Values estimated by a neural network:

cubic Bi1 Ga3 P4 (#215), T = 300 K by ML-DFT (r2SCAN) → tunnelling percent of conductivity 1
monoclinic Ni1 O3 W1 (#14), T = 300 K by ML-r²SCAN+U → tunnelling percent of conductivity 4
orthorhombic Au1 Cs1 Se1 (#63), T = 300 K by ML-r²SCAN+rVV10 → tunnelling percent of conductivity 10
orthorhombic Br2 Ca3 Cu2 O4 (#38), T = 300 K by ML-DFT (r2SCAN) → tunnelling percent of conductivity 9
rhombohedral Mg2 O4 Pb1 (#160), T = 300 K by ML-DFT (r2SCAN) → tunnelling percent of conductivity 3
tetragonal Ca1 F6 Mg1 V1 (#102), T = 300 K by ML-r²SCAN+U → tunnelling percent of conductivity 9
As4Mn2Te9 (P-3c1), at 300 K by ML-r²SCAN+U → tunnelling percent of conductivity 26
tetragonal Ba1 Mg2 O8 Sb2 (#142), T = 300 K by ML-DFT (r2SCAN) → tunnelling percent of conductivity 14
byströmite (MgSb2O6), T = 300 K by ML-DFT (r2SCAN) → tunnelling percent of conductivity 1
triclinic Ag1 O3 P1 (#2), T = 300 K by ML-DFT (r2SCAN) → tunnelling percent of conductivity 36
monoclinic Ca3 N1 Sb1 (#4), T = 300 K by ML-r²SCAN+rVV10 → tunnelling percent of conductivity 7
SrCuGe4O10 (P4/ncc), at 300 K by ML-DFT (r2SCAN) → tunnelling percent of conductivity 46
tetragonal F4 Hg1 K1 (#140), T = 300 K by ML-DFT (r2SCAN) → tunnelling percent of conductivity 22
tetragonal Ba1 S2 Se1 (#113), T = 300 K by ML-r²SCAN+rVV10 → tunnelling percent of conductivity 5
monoclinic Bi2 O2 S3 Sr2 (#12), T = 300 K by ML-r²SCAN+rVV10 → tunnelling percent of conductivity 12
orthorhombic Mn1 Ru1 S5 Sr2 (#36), T = 300 K by ML-DFT (r2SCAN) → tunnelling percent of conductivity 14
Rb3CrHgSb3O13 (P-1), at 300 K by ML-r²SCAN+U → tunnelling percent of conductivity 45
orthorhombic Cd1 S2 Si1 Te2 Zn2 (#42), T = 300 K by ML-DFT (r2SCAN) → tunnelling percent of conductivity 2
tetragonal Ag1 Al1 As4 Si2 (#82), T = 300 K by ML-DFT (r2SCAN) → tunnelling percent of conductivity 1
orthorhombic O6 Si2 Sn1 Sr1 (#63), T = 300 K by ML-DFT (r2SCAN) → tunnelling percent of conductivity 9
orthorhombic Ag1 Al1 Cd1 Te3 (#21), T = 300 K by ML-DFT (r2SCAN) → tunnelling percent of conductivity 6
orthorhombic Cs2 K1 O1 Si1 Te2 (#62), T = 300 K by ML-r²SCAN+rVV10 → tunnelling percent of conductivity 22
tetragonal Ba1 Mn2 O1 Se2 (#123), T = 300 K by ML-DFT (r2SCAN) → tunnelling percent of conductivity 5
triclinic Cd1 S2 Sc2 Te2 (#2), T = 300 K by ML-r²SCAN+rVV10 → tunnelling percent of conductivity 7